Estimated by a model fitted to DFT

At the ML-estimated r²SCAN+rVV10 level, tetragonal Hf3Ge2(100) with an orthorhombic TaB(010) overlayer shows a work of separation of 4.66 J/m². At the ML-estimated r²SCAN+rVV10 level, tetragonal NbPd3(001) with a cubic BaMoO3(100) overlayer shows a work of separation of 3.42 J/m². According to ML-estimated r²SCAN+rVV10, V(110) in contact with Ta2Si(101) (CuAl2 type) (remark: this method has passed no lab check, and failed one on pairs that react) has a work of separation of 4.92 J/m². At the ML-estimated r²SCAN+rVV10 level, hexagonal Be(10-11) with a hexagonal AuSn(0001) overlayer shows a work of separation of 2.63 J/m². According to ML-estimated r²SCAN+rVV10, Zn(0001) in contact with Ni2B(101) (CuAl2 type) (remark: this method has passed no lab check, and failed one on pairs that react) has a work of separation of 3.11 J/m². At the ML-estimated r²SCAN+rVV10 level, tetragonal Ta2Si(101) with a tetragonal SrGa4(101) overlayer shows a work of separation of 2.81 J/m². At the ML-estimated r²SCAN+rVV10 level, rhombohedral CdCl2(0001) with a cubic HfMo2(111) overlayer (remark: this method failed a lab check: work of separation) shows a work of separation of 1.19 J/m². At the ML-estimated r²SCAN+rVV10 level, tetragonal RuO2(100) with a cubic ZrW2(110) overlayer shows a work of separation of 6.1 J/m². According to ML-estimated r²SCAN+rVV10, Ca(111) in contact with HfO2(001) (tetragonal zirconia structure) (remark: this method failed a lab check: a work of adhesion's change between two substrates) has a work of separation of 1.5 J/m². At the ML-estimated r²SCAN+rVV10 level, hexagonal AuSn(10-10) with a cubic TiRu(100) overlayer shows a work of separation of 3.06 J/m². At the ML-estimated r²SCAN+rVV10 level, cubic C(111) with a cubic NbC(100) overlayer (remark: this method failed a lab check: work of separation) shows a work of separation of 3.85 J/m². At the ML-estimated r²SCAN+rVV10 level, C2/m TaTe2(20-1) on C2/m Pt3Si(110) shows a work of separation of 1.14 J/m². At the ML-estimated r²SCAN+rVV10 level, cubic CoSi(110) with a cubic TmAu(110) overlayer shows a work of separation of 2.89 J/m². According to ML-estimated r²SCAN+rVV10, trigonal Ge3N4(10-10) with a cubic ScAl3(100) overlayer (remark: this method failed a lab check: work of separation) has a work of separation of 2.64 J/m². At the ML-estimated r²SCAN+rVV10 level, P4/mmm CoPt(001) on I-42d CuGaSe2(103) (remark: this method failed a lab check: work of separation) shows a work of separation of 2.68 J/m². According to ML-estimated r²SCAN+rVV10, hexagonal Hf(0001) with a tetragonal NbP(103) overlayer has a work of separation of 4.14 J/m². According to ML-estimated r²SCAN+rVV10, P42/mnm RuO2(110) on Fm-3m ThGe(100) has a work of separation of 3.15 J/m². At the ML-estimated r²SCAN+rVV10 level, tetragonal CuAl2(211) with a tetragonal TiH2(101) overlayer shows a work of separation of 1.93 J/m². According to ML-estimated r²SCAN+rVV10, trigonal Ti3O(0001) with a trigonal PtSe2(0001) overlayer has a work of separation of 2.9 J/m². At the ML-estimated r²SCAN+rVV10 level, rhombohedral TlSbTe2(11-20) with a hexagonal TaGe2(10-11) overlayer (remark: this method failed a lab check: work of separation) shows a work of separation of 1.05 J/m². At the ML-estimated r²SCAN+rVV10 level, hexagonal Li3P(0001) with a cubic Bi2Ru2O7(111) overlayer (remark: this method failed a lab check: work of separation) shows a work of separation of 1.18 J/m². At the ML-estimated r²SCAN+rVV10 level, Pm-3m KZnF3(110) on I4/mmm Bi2O2Te(103) shows a work of separation of 0.57 J/m². At the ML-estimated r²SCAN+rVV10 level, Fm-3m Co2FeAl(110) on Pm-3m LiTl(110) shows a work of separation of 1.99 J/m². According to ML-estimated r²SCAN+rVV10, Re(0001) in contact with TiB(101) (FeB type) (remark: this method has passed no lab check, and failed one on pairs that react) has a work of separation of 4.54 J/m².